Neural-network predictions for real and hypothetical materials.

Within ML-r²SCAN with HSE06 band edges, Hf_Sc in Sc3InS6 (space group R3) (remark: further charges may be stable) is found to have a (0/+1) thermodynamic transition level above the valence band edge of 2.40 eV.
Within ML-r²SCAN+rVV10 with HSE06 band edges, La on Ba's site in Ba3Sr3Sb2N2 (space group P63/mmc) (remark: further charges may be stable) is found to have a (0/+1) thermodynamic transition level above the valence band edge of 1.37 eV.
Within ML-DFT-HSE06, P_i in Na4P2Se6 (space group P21/c) (remark: further charges may be stable) is found to have a (0/+1) thermodynamic transition level above the valence band edge of 1.23 eV.
O_F in GaAlF6 (space group R-3) was studied in ML-DFT-HSE06 (remark: further charges may be stable), where its (0/+1) thermodynamic transition level above the valence band edge equals 1.92 eV.
Ti_Hf in polar orthorhombic hafnia (space group Pca21) was studied in ML-PBE0 (remark: further charges may be stable), where its (0/+1) thermodynamic transition level above the valence band edge equals 0.80 eV.
Within ML-DFT-HSE06, Cl_Se in CuBSe2 (space group I-42d) (remark: further charges may be stable) is found to have a (0/+1) thermodynamic transition level above the valence band edge of 1.20 eV.
N_O in Sr2CoTaO6 (space group Fm-3m) was studied in ML-DFT-HSE06 (remark: further charges may be stable), where its (0/+1) thermodynamic transition level above the valence band edge equals 1.48 eV.
Within ML-DFT-HSE06, Zr_Sc in CsSc3O5 (space group Pnma) (remark: further charges may be stable) is found to have a (0/+1) thermodynamic transition level above the valence band edge of 4.91 eV.
Within ML-r²SCAN with HSE06 band edges, B on C's site in TiC (space group F-43m) (remark: further charges may be stable) is found to have a (0/+1) thermodynamic transition level above the valence band edge of 0.42 eV.
Within ML-r²SCAN with HSE06 band edges, H_i in MoO3 (molybdenum(VI) oxide) (space group Pna21) (remark: further charges may be stable) is found to have a (0/+1) thermodynamic transition level above the valence band edge of 2.94 eV.
Va_P in Ca2CdSbP (space group Cmc21) was studied in ML-DD-RSH-CAM (remark: further charges may be stable), where its (0/+1) thermodynamic transition level above the valence band edge equals 0.93 eV.
Zr on Sc's site in ScSbSe3 (space group P21/m) was studied in ML-r²SCAN+rVV10 with HSE06 band edges (remark: further charges may be stable), where its (0/+1) thermodynamic transition level above the valence band edge equals 0.88 eV.